Predictions of a model fitted to DFT for real and hypothetical materials (not calculations).

Compound & Space group & Case & Functional & Remark & Result \\
\hline
strontium tellurate & Pbcn, No. 60 & lithium replacing strontium, in the growth environment that most promotes this defect & ML-r2SCAN with HSE06 band edges & further charges may be stable & formation energy ΔE_f with the Fermi level at the center of the bandgap 1.92 eV \\
As4 Lu1 Sn2 Tl1 & P1, No. 1 & - & ML-HSE & - & predicted band gap 0.50 eV \\
Ca6 Cu8 Ga7 & Pc, No. 7 & - & ML-r²SCAN & - & shear modulus of elasticity 32.9 GPa \\
amorphous Si₀.₅₁Hf₀.₂₅Nb₀.₂₄O₂.₁₂ & - & - & ML-r2SCAN+rVV10 & a learned potential made the glass & volumetric mass density 4.22 g cm⁻³ \\
Rh5Ga4Al & P4/mmm & - & ML-r²SCAN & - & Drude plasma energy ħΩ_p 4.62 eV \\
Ge2 Rb1 Ru7 & Cmcm, No. 63 & - & ML-r²SCAN & - & shear modulus of elasticity 42.1 GPa \\
Ge1 Os31 S64 & P6̄m2, No. 187 & - & ML-r2SCAN+rVV10 & - & formation energy per atom -0.40 eV per atom \\
Al0.1875Ga0.8125As/In0.5Ga0.5P on Ge(110) & - & - & ML-HSE06+SOC & this method failed a lab check & conduction band lineup (In₀.₅Ga₀.₅P measured from Al₀.₁₈₇₅Ga₀.₈₁₂₅As) 0.03 eV \\
BaGe on SiGe(001) & - & - & ML-r²SCAN & - & specific interface energy γ_i 0.35 J/m² \\
amorphous Te66Bi34 oxide & - & - & ML-r2SCAN+rVV10 & a learned potential made the glass & Young's modulus (Y) 41.4 GPa \\
O7 Si1 Ta2 & P4₁2₁2, No. 92 & - & ML-r2SCAN and r2SCAN+rVV10 & - & static dielectric constant ε_0 19.6 \\
Mg1 Mn1 O12 V4 & P1, No. 1 & - & ML-r2SCAN and HSE06 & - & high-frequency dielectric constant 4.04 \\